Machine-learning estimates, not calculations

According to surrogate r²SCAN+rVV10, Cmcm HfTe5(021) on P63/mmc Ti2GaN(0001) has a work of separation of 2.47 J/m^2.
According to surrogate r²SCAN+rVV10, Be (0001)/ZrN (001) (remark: this method has passed no lab check, and failed one on pairs that react) has a work of separation of 2.28 J/m^2.
At the surrogate r²SCAN+rVV10 level, Li (110)/CsCl (110) (remark: this method failed a lab check: work of separation) shows a work of separation of 0.35 J/m^2.
According to surrogate r²SCAN+rVV10, Au (111)/Nb3B2 (110) has a work of separation of 4 J/m^2.